Machine-learning estimates, not calculations

At the ML-HSE06 level, the Li_Si-Se_Si complex in diamond cubic Si in Fd-3m shows a binding energy of the 0 complex of 1.93 eV. According to surrogate HSE06, the nearest-neighbour pair of an interstitial C atom and a single Ga atom replacing As in zinc-blende BAs (remark: shallow levels aren't counted) has a -1/-2 level, VBM-referenced of 1.44 eV. According to surrogate HSE06, a complex of F at a site normally held by O and substitutional Sn on the Al site at nearest-neighbour separation in sapphire (Al2O3) has a fixed-charge binding energy for F_O(-1) + Sn_Al(-1) + 2 e⁻ → F_O–Sn_Al(-4) of 2.16 eV. According to estimated HSE06, interstitial Al adjacent to an interstitial Cu atom in rhombohedral LaAlO3 in R-3c has a binding energy for Al_i(+1) + Cu_i(-1) → Al_i–Cu_i(0) of 1.13 eV. At the ML-predicted HSE06 level, mobile interstitial Co, q = 0 in 3C-SiC shows an activation energy for migration of 1.81 eV. At the surrogate HSE06 level, the Ca interstitial, q = +2 in BN in F-43m (zinc-blende) shows a hopping barrier for long-range diffusion of 1.8 eV. At the estimated HSE06 level, a complex of the Al vacancy and a vacancy on the Al site in wurtzite AlN in P63mc (remark: shallow levels aren't counted) shows a transition level above valence band (+2/+1) of 0.71 eV. At the estimated HSE06 level, the nearest-neighbour configuration of a vacancy left by a missing Hf atom and La on the Hf sublattice in HfZrO4 in Pc (an ordered alloy) shows an energy released by the reaction La_Hf(-1) + v_Hf(0) → La_Hf–v_Hf(-1) of 0.86 eV. According to ML-HSE06, interstitial Fe with Fe at a site normally held by Ge as its nearest neighbour in hexagonal GeO2 (remark: shallow levels aren't counted) has a ε(0/-1) referenced to the valence band edge of 4.89 eV. At the ML-predicted HSE06 level, the nearest-neighbour pair of one O atom in place of a host As atom and a single Fe interstitial in zinc-blende GaAs (remark: shallow levels aren't counted) shows a 0/-1 charge-state transition energy above the VBM of 1.04 eV. According to ML-predicted r2SCAN, P_Ge–V_Ge pair [-1] in Ge (diamond-cubic) has an energy barrier for diffusion (excluding formation) of 1.54 eV. At the ML-estimated HSE06 level, a complex of one S atom in place of a host O atom and a single P atom replacing O at nearest-neighbour separation in alpha-quartz SiO2 shows a binding energy of the pair in charge state 0 of 0.56 eV. At the ML-predicted r2SCAN level, Ni_In with a neighbouring V_In in charge state +4 in In2O3 (bixbyite) shows a migration enthalpy of 2.84 eV. According to ML-predicted HSE06, the Li_Ga-V_Ga complex in wurtzite GaN in P63mc (remark: shallow levels aren't counted) has a ε(0/-1) above the valence band maximum of 1.27 eV. At the ML-predicted HSE06 level, the Cd_Zr substitutional defect in the first coordination shell of Mg at a site normally held by Zr in monoclinic ZrO2 (remark: shallow levels aren't counted) shows a transition level below conduction band (-2/-4) of 3.18 eV. According to ML-predicted HSE06, B on Mg's site next to interstitial Li in MgO in Fm-3m has a fixed-charge binding energy (q = 0) of 1.62 eV. At the ML-HSE06 level, the nearest-neighbour configuration of Na occupying one In site and the Ta-on-Ga substitution in crystalline InGaZnO4, with Ga and Zn ordered in rows shows a binding energy evaluated at the conduction band's bottom of 1.38 eV. According to ML-HSE06, the Cl_O-W_Ga complex in β-Ga2O3 in C2/m has a stabilization energy of the pair in Cl_O(+1) + W_Ga(+2) → Cl_O–W_Ga(+3) of -1.04 eV. At the ML-HSE06 level, a H_i interstitial beside substitutional selenium on the oxygen sublattice in rutile SnO2 (remark: shallow levels aren't counted) shows a ε(+5/+3) above the valence band maximum of 0.23 eV. According to ML-HSE06, a Na_i interstitial beside an extra, interstitial carbon atom in β-Si3N4 (remark: shallow levels aren't counted) has a transition level above valence band (+1/0) of 2.64 eV. According to ML-predicted HSE06, a single As atom replacing Ce adjacent to the As-on-Ce substitution in ceria (CeO2) in Fm-3m has a binding energy associated with As_Ce(-1) + As_Ce(-1) → As_Ce–As_Ce(-2) of 0.54 eV. According to ML-predicted HSE06, Ba in place of one Hf atom paired with Sr in place of one Hf atom in monoclinic HfO2 in P21/c has an energy lowering upon pairing, Ba_Hf(-2) + Sr_Hf(-2) → Ba_Hf–Sr_Hf(-4) of -0.38 eV. According to ML-predicted HSE06, the Cr interstitial and a vacancy on the O sublattice side by side in tetragonal SnO has a binding energy (positive if they attract) (Fermi level at mid-gap) of 1 eV. At the estimated HSE06 level, the interstitial P atom, q = -1 in TiO2 in P42/mnm (rutile) shows a kinetic barrier to long-range diffusion of 1.19 eV.